Values estimated by a neural network for known or invented materials:

At the ML-DFT (r2SCAN) level, Be5Al2Ge3As9P (Fmm2) shows a predicted band gap of 0.85 eV.